Machine-learning estimates, not calculations

{"compound": "BaBr2(101)/ScAlN2(010) [wurtzite (10-10)]", "method": "ML-r²SCAN+rVV10", "separation work [J/m^2]": 1}
{"compound": "P42/mnm TaO2(101) on Pnma CaH2(011)", "method": "ML-r²SCAN+rVV10", "remark": "this method failed a lab check: work of separation", "separation work [J/m^2]": 1.62}
{"compound": "Nb3B4(001)/V3Sn(100)", "method": "ML-r²SCAN+rVV10", "separation work [J/m^2]": 4.46}
{"compound": "NbP(001)/InGaAs2(100) [zincblende (110)]", "method": "ML-r²SCAN+rVV10", "remark": "this method failed a lab check: work of separation", "separation work [J/m^2]": 2.77}
{"compound": "Pnma Cr3C2(100) on Fm-3m Au(100)", "method": "ML-r²SCAN+rVV10", "separation work [J/m^2]": 3.31}
{"compound": "RhTe(10-10)/ZrSi2(010)", "method": "ML-r²SCAN+rVV10", "separation work [J/m^2]": 2.07}
{"compound": "Amm2 BaTiO3(010) on Pnma CaZrO3(100)", "method": "ML-r²SCAN+rVV10", "separation work [J/m^2]": 2.73}
{"compound": "R-3 MgPSe3(0001) on R-3m KLaO2(0001)", "method": "ML-r²SCAN+rVV10", "separation work [J/m^2]": 0.25}
{"compound": "LiF(100)/Ba2CaWO6(110)", "method": "ML-r²SCAN+rVV10", "separation work [J/m^2]": 0.6}
{"compound": "KI(100)/Sb2Te2Se(0001)", "method": "ML-r²SCAN+rVV10", "separation work [J/m^2]": 0.22}
{"compound": "LaSe(100)/Na4OI2(001)", "method": "ML-r²SCAN+rVV10", "remark": "this method failed a lab check: work of separation", "separation work [J/m^2]": 0.26}
{"compound": "Ru(10-10)/Nd2O3(01-11)", "method": "ML-r²SCAN+rVV10", "remark": "this method failed a lab check: work of separation", "separation work [J/m^2]": 1.8}